These calculated values have been blurred a little, so none is exact

approximate HSE06 run on germanium, F_i defect directly beside a single H interstitial finished: binding energy (positive if they attract) (between neutral defects) = 2.4 eV
approximate HSE06 run on α-Al2O3 in R-3c, C on Al's site next to Y on Al's site (remark: C_Al–Y_Al(-5) can rearrange into a lower defect; C_Al–Y_Al(-5) has rearranged away from the named sites; the host may rearrange around C_Al–Y_Al(-5); C_Al–Y_Al(-5) may not be converged; the host may rearrange around C_Al(-3)) finished: pair binding energy at total charge -5 = 3.74 eV
approximate r2SCAN run on ZrO2 in P21/c, S_i(+2), monoclinic finished: kinetic barrier to long-range diffusion (within the (1 0 0) plane) = 2.37 eV
approximate HSE06 run on BN in F-43m, C at a B site next to C in place of one N atom finished: binding energy in the neutral charge state = 6.58 eV